Surrogate-model predictions

V2GaC (0001)/hexagonal MoTe2 (0001) stack / ML-estimated r2SCAN+rVV10 (remark: this method failed a lab check: work of separation) / interfacial work of separation: 1.79 J/m^2
CoPt (101)/NbTe4 (110) stack / ML-estimated r2SCAN+rVV10 / interfacial work of separation: 1.59 J/m^2